Machine-learning estimates, not calculations

Task: estimate the ML-predicted r2SCAN+rVV10 result for Imma BaAg2(011) on P-6m2 TaN(10-11).
Answer: work of separation 1.81 J/m^2

Task: estimate the ML-predicted r2SCAN+rVV10 result for HfS2 (0001) on a BaAgP (10-10) substrate.
Answer: work of separation 0.45 J/m^2

Task: estimate the ML-predicted r2SCAN+rVV10 result for Pm-3m YAg(110) on Im-3m Mo(110).
Answer: work of separation 3.17 J/m^2

Q: What does ML-predicted r2SCAN+rVV10 give for Pbcn Mo2C(010) on P63/mmc Nb2GaC(0001)?
A: The work of separation is 5.05 J/m^2.

Q: What does ML-predicted r2SCAN+rVV10 give for Co2B (211) on a ZrSiSe (001) substrate?
A: The work of separation is 1.22 J/m^2.

Q: What does ML-predicted r2SCAN+rVV10 give for hexagonal NbN (10-10) on a TbHg (100) substrate?
A: The work of separation is 3.08 J/m^2.

Q: What does ML-predicted r2SCAN+rVV10 give for TbTe (100) on a LiO (10-10) substrate (remark: this method failed a lab check: work of separation)?
A: The work of separation is 1.72 J/m^2.

Task: estimate the ML-predicted r2SCAN+rVV10 result for Ba2MgWO6 (100) on a PrOI (001) substrate.
Answer: work of separation 0.38 J/m^2

Q: What does ML-predicted r2SCAN+rVV10 give for LaH2 (111) on a Mo3Ga (111) substrate?
A: The work of separation is 2.79 J/m^2.

Task: estimate the ML-predicted r2SCAN+rVV10 result for Hf5Al3N (10-10) on a HfTe3 (001) substrate.
Answer: work of separation 1.77 J/m^2

Task: estimate the ML-predicted r2SCAN+rVV10 result for V3B2 (110) on a SrIn2P2 (10-10) substrate (remark: this method failed a lab check: work of separation).
Answer: work of separation 2.19 J/m^2

Q: What does ML-predicted r2SCAN+rVV10 give for NiGe (001) on a Li (110) substrate?
A: The work of separation is 2.38 J/m^2.

Task: estimate the ML-predicted r2SCAN+rVV10 result for ZrSi2 (021) on a hexagonal Co (0001) substrate.
Answer: work of separation 3.48 J/m^2

Q: What does ML-predicted r2SCAN+rVV10 give for Al (111) on a SbI3 (10-11) substrate (remark: this method failed a lab check: work of separation)?
A: The work of separation is 0.72 J/m^2.

Task: estimate the ML-predicted r2SCAN+rVV10 result for Cu (110) on a LaAsTe (001) substrate (remark: this method failed a lab check: work of separation).
Answer: work of separation 1.71 J/m^2

Task: estimate the ML-predicted r2SCAN+rVV10 result for YScO3 (100) on a NaMgF3 (001) substrate.
Answer: work of separation 2.15 J/m^2

Task: estimate the ML-predicted r2SCAN+rVV10 result for CuMnAs (001) on a Cu3Au (111) substrate.
Answer: work of separation 3 J/m^2

Q: What does ML-predicted r2SCAN+rVV10 give for ZrPtGe (100) on a Hf3Te2 (001) substrate?
A: The work of separation is 1.59 J/m^2.

Q: What does ML-predicted r2SCAN+rVV10 give for P63/mmc Zr(10-10) on Pbam Y4C5(110)?
A: The work of separation is 2.74 J/m^2.

Task: estimate the ML-predicted r2SCAN+rVV10 result for Hf3Si2 (110) on a Ru7B3 (0001) substrate.
Answer: work of separation 5.43 J/m^2

Q: What does ML-predicted r2SCAN+rVV10 give for TmAu (110) on a Si2CN4 (100) substrate (remark: this method failed a lab check: work of separation)?
A: The work of separation is 2.13 J/m^2.

Task: estimate the ML-predicted r2SCAN+rVV10 result for TbZn (110) on a FeCo (110) substrate.
Answer: work of separation 3.43 J/m^2

Q: What does ML-predicted r2SCAN+rVV10 give for Ti2GaN (0001) on a ThCu2P2 (0001) substrate (remark: this method failed a lab check: work of separation)?
A: The work of separation is 3.29 J/m^2.

Task: estimate the ML-predicted r2SCAN+rVV10 result for WTe2 (001) on an YSi (001) substrate.
Answer: work of separation 0.8 J/m^2